# Properties predicted by machine learning for materials that may not exist (not simulated directly)

orthorhombic BaIn4Ir (Pmma, no. 51), one indium and one iridium atom with their lattice sites swapped, charge: 0; ML-r2SCAN meta-GGA; defect formation energy E_form of a closely spaced antisite pair: 2.1 eV
cubic Al31InN32 (P-43m, no. 215), one aluminum and one indium atom with their lattice sites swapped, charge: 0; ML-r2SCAN meta-GGA; defect formation energy E_form of a closely spaced antisite pair: -0.4 eV
rhombohedral titanium monofluoride (TiF) (R-3m, no. 166), one fluorine and one titanium atom with their lattice sites swapped, charge: 0; ML-r2SCAN+rVV10; defect formation energy E_form of a closely spaced antisite pair: 3.2 eV
Sr2LaTi3O9 (Cmmm), Sr and La on each other's sites, charge: 0; ML-r2SCAN+U; defect formation energy E_form of a closely spaced antisite pair: 0.0 eV
orthorhombic AsAu2PZr (Pmmn, no. 59), one phosphorus and one gold atom with their lattice sites swapped, charge: 0; ML-r2SCAN meta-GGA; defect formation energy E_form of a closely spaced antisite pair: 1.5 eV
monoclinic BaCaTe2Zn (P2/m, no. 10), one calcium and one barium atom with their lattice sites swapped, charge: 0; ML-r2SCAN+rVV10; defect formation energy E_form of a closely spaced antisite pair: 0.0 eV
Li2FeNi (Fm-3m), Ni and Fe on each other's sites, charge: 0; ML-r2SCAN meta-GGA; defect formation energy E_form of a closely spaced antisite pair: -0.1 eV
monoclinic C3Sm2V2 (C2/m, no. 12), one vanadium and one samarium atom with their lattice sites swapped, charge: 0; ML-r2SCAN meta-GGA; defect formation energy E_form of a closely spaced antisite pair: 4.1 eV
HfSi (Pnma), Si and Hf on each other's sites, charge: 0; ML-r2SCAN meta-GGA; defect formation energy E_form of a closely spaced antisite pair: 6.1 eV
Pd2InTe (P-6m2), Pd and In on each other's sites, charge: 0; ML-r2SCAN meta-GGA; defect formation energy E_form of a closely spaced antisite pair: 2.1 eV
orthorhombic BeBi2SrTi (Cmc2_1, no. 36), one titanium and one strontium atom with their lattice sites swapped, charge: 0; ML-r2SCAN+rVV10; defect formation energy E_form of a closely spaced antisite pair: 2.5 eV
Zr2ON2 (C2/c), N and Zr on each other's sites, charge: 0; ML-r2SCAN meta-GGA; defect formation energy E_form of a closely spaced antisite pair: 10.8 eV
monoclinic Mg12Ni3Pd4Rh3Ti8 (C2/m, no. 12), one rhodium and one magnesium atom with their lattice sites swapped, charge: 0; ML-r2SCAN meta-GGA; defect formation energy E_form of a closely spaced antisite pair: 1.0 eV
TaS (I41md), S and Ta on each other's sites, charge: 0; ML-r2SCAN meta-GGA; defect formation energy E_form of a closely spaced antisite pair: 4.5 eV
Cu3MgFe2O8 (R-3m), Cu and Fe on each other's sites, charge: 0; ML-r2SCAN+U; defect formation energy E_form of a closely spaced antisite pair: 0.1 eV
orthorhombic O32Ti17 (Imm2, no. 44), one titanium and one oxygen atom with their lattice sites swapped, charge: 0; ML-r2SCAN meta-GGA; defect formation energy E_form of a closely spaced antisite pair: 6.0 eV